{"compound": "a-Ge14Si4Sb43S39 (at.%)", "method": "ML-r2SCAN with HSE06's shift", "remark": "a learned potential made the glass; this method failed a lab check", "predicted Tauc gap [eV]": 0.60}
{"compound": "a-SrO–Al2O3–SiO2 (93.8 mol% SrO, 3.1 mol% Al2O3, 3.1 mol% SiO2)", "method": "ML-r2SCAN with HSE06's shift", "remark": "a learned potential made the glass; this method failed a lab check", "predicted Tauc gap [eV]": 3.82}
{"compound": "a-HfO2–SiO2–Al2O3–MgO (49.7 mol% HfO2, 27 mol% SiO2, 8.1 mol% Al2O3, 15.1 mol% MgO)", "method": "ML-r2SCAN with HSE06's shift", "remark": "a learned potential made the glass; this method failed a lab check", "predicted Tauc gap [eV]": 5.87}
{"compound": "amorphous Sr29Se58Sb13", "method": "ML-r2SCAN with HSE06's shift", "remark": "a learned potential made the glass; this method failed a lab check", "predicted Tauc gap [eV]": 1.83}
{"compound": "a-Sr0.46Si0.37Al0.17O0.9N0.37", "method": "ML-r2SCAN with HSE06's shift", "remark": "a learned potential made the glass; this method failed a lab check", "predicted Tauc gap [eV]": 4.30}
{"compound": "amorphous La81W11Si8 oxide", "method": "ML-r2SCAN with HSE06's shift", "remark": "a learned potential made the glass; this method failed a lab check", "predicted Tauc gap [eV]": 4.50}
{"compound": "a-SnO2–In2O3–GeO2 (53.3 mol% SnO2, 21.2 mol% In2O3, 25.5 mol% GeO2)", "method": "ML-r2SCAN with HSE06's shift", "remark": "a learned potential made the glass; this method failed a lab check", "predicted Tauc gap [eV]": 2.38}
{"compound": "a-Si0.95Ta0.05O1.12N0.6", "method": "ML-r2SCAN with HSE06's shift", "remark": "a learned potential made the glass; this method failed a lab check", "predicted Tauc gap [eV]": 4.34}
{"compound": "a-Ge7Si15S78 (at.%)", "method": "ML-r2SCAN with HSE06's shift", "remark": "a learned potential made the glass; this method failed a lab check", "predicted Tauc gap [eV]": 2.54}
{"compound": "a-SiO2–TiO2–B2O3 (56.5 mol% SiO2, 34.8 mol% TiO2, 8.7 mol% B2O3)", "method": "ML-r2SCAN with HSE06's shift", "remark": "a learned potential made the glass; this method failed a lab check", "predicted Tauc gap [eV]": 4.74}
{"compound": "a-Ga2O3–SnO2–WO3 (51.5 mol% Ga2O3, 25.8 mol% SnO2, 22.7 mol% WO3)", "method": "ML-r2SCAN with HSE06's shift", "remark": "a learned potential made the glass; this method failed a lab check", "predicted Tauc gap [eV]": 3.85}
{"compound": "a-ZnO–PbO–WO3–La2O3 (64.2 mol% ZnO, 17.6 mol% PbO, 14.5 mol% WO3, 3.6 mol% La2O3)", "method": "ML-r2SCAN with HSE06's shift", "remark": "a learned potential made the glass; this method failed a lab check", "predicted Tauc gap [eV]": 3.32}
{"compound": "a-In28Si28Se27S17 (at.%)", "method": "ML-r2SCAN with HSE06's shift", "remark": "a learned potential made the glass; this method failed a lab check", "predicted Tauc gap [eV]": 1.08}
{"compound": "a-Ca0.54Si0.46O0.97N0.32", "method": "ML-r2SCAN with HSE06's shift", "remark": "a learned potential made the glass; this method failed a lab check", "predicted Tauc gap [eV]": 4.90}
{"compound": "amorphous Si50Co50 oxide", "method": "ML-r2SCAN with HSE06's shift", "remark": "a learned potential made the glass; this method failed a lab check", "predicted Tauc gap [eV]": 4.24}
{"compound": "a-SiO2–ZnO–WO3 (43 mol% SiO2, 42 mol% ZnO, 15 mol% WO3)", "method": "ML-r2SCAN with HSE06's shift", "remark": "a learned potential made the glass; this method failed a lab check", "predicted Tauc gap [eV]": 4.53}
{"compound": "a-Nb2O5–HfO2–SrO–Ta2O5 (40.1 mol% Nb2O5, 35 mol% HfO2, 19 mol% SrO, 5.8 mol% Ta2O5)", "method": "ML-r2SCAN with HSE06's shift", "remark": "a learned potential made the glass; this method failed a lab check", "predicted Tauc gap [eV]": 4.37}
{"compound": "a-Lu0.57Zr0.32Zn0.11O1.31N0.2", "method": "ML-r2SCAN with HSE06's shift", "remark": "a learned potential made the glass; this method failed a lab check", "predicted Tauc gap [eV]": 3.88}
{"compound": "amorphous Fe64Ta18Bi18 oxide", "method": "ML-r2SCAN with HSE06's shift", "remark": "a learned potential made the glass; this method failed a lab check", "predicted Tauc gap [eV]": 3.84}
{"compound": "a-Ge17As43Te40 (at.%)", "method": "ML-r2SCAN with HSE06's shift", "remark": "a learned potential made the glass; this method failed a lab check", "predicted Tauc gap [eV]": 0.68}
{"compound": "a-In16Ge6S78 (at.%)", "method": "ML-r2SCAN with HSE06's shift", "remark": "a learned potential made the glass; this method failed a lab check", "predicted Tauc gap [eV]": 2.04}
{"compound": "a-Ge39Te28S12O21 (at.%)", "method": "ML-r2SCAN with HSE06's shift", "remark": "a learned potential made the glass; this method failed a lab check", "predicted Tauc gap [eV]": 1.12}
{"compound": "a-Ga7Si10S83 (at.%)", "method": "ML-r2SCAN with HSE06's shift", "remark": "a learned potential made the glass; this method failed a lab check", "predicted Tauc gap [eV]": 2.24}
{"compound": "amorphous Ga82B18 oxynitride with 5% N", "method": "ML-r2SCAN with HSE06's shift", "remark": "a learned potential made the glass; this method failed a lab check", "predicted Tauc gap [eV]": 3.71}